Estimated by a model fitted to DFT

- Y2O3, vacancy-mediated S_O (V_O partner) in charge state 0, bixbyite: estimated r2SCAN kinetic barrier to long-range diffusion 2.66 eV
- Al2O3, -3 state of Ta on the Al site paired with a Al vacancy, θ-phase: surrogate HSE06 energy barrier for diffusion (excluding formation) 2.79 eV
- LaAlO3 (R-3c), Be on interstitial sites in the +2 charge state, rhombohedral: ML-HSE06 activation energy for migration 1.32 eV
- Cu2O, +2 state of interstitially diffusing Sr, cuprite: ML-HSE06 energy barrier for diffusion (excluding formation) 0.48 eV